According to ML-DFT-r2SCAN, Cr2ZnIn2 [Pbam] has an interband ε2 (0.5 eV) of 38.9. According to ML-DFT-r2SCAN, Mo8ScW2 [C2/m] has an interband ε2 (0.5 eV) of 89. At the ML-DFT-r2SCAN level, Ag3BaMg2 [P6/mmm] shows an interband ε2 (0.5 eV) of 77. At the ML-DFT-r2SCAN level, Ba2PPd6 [C2/m] shows an interband ε2 (0.5 eV) of 43.4. At the ML-DFT-r2SCAN level, B2Hf2Ir [Pnnm] shows an interband ε2 (0.5 eV) of 41.4. At the ML-DFT-r2SCAN level, Mg5Pd4Rh6Zr5 [F-43m] shows an interband ε2 (0.5 eV) of 108. At the ML-DFT-r2SCAN level, Dy2LaO2 [I4/mmm] shows an interband ε2 (0.5 eV) of 31.8. At the ML-DFT-r2SCAN level, AgAlInW [I41md] shows an interband ε2 (0.5 eV) of 24.2. According to ML-DFT-r2SCAN, La2Se3AlGe4 [I4mm] has an interband ε2 (0.5 eV) of 25.3. At the ML-DFT-r2SCAN level, AsCa2Pd3Zn2 [Immm] shows an interband ε2 (0.5 eV) of 49. According to ML-r2SCAN+rVV10, As3RhZn3 [P63/mmc] has an interband ε2 (0.5 eV) of 30.5. At the ML-DFT-r2SCAN level, GeLa2Rh3 [R-3m] shows an interband ε2 (0.5 eV) of 42.0. At the ML-DFT-r2SCAN level, TaTi2Y [F-43m] shows an interband ε2 (0.5 eV) of 50. At the ML-DFT-r2SCAN level, Ba2MoZn6 [P-3m1] shows an interband ε2 (0.5 eV) of 58. According to ML-DFT-r2SCAN, AlCo3Zr3 [Cmcm] has an interband ε2 (0.5 eV) of 80. According to ML-DFT-r2SCAN, Cu2PbZr2 [P4/mbm] has an interband ε2 (0.5 eV) of 43.5.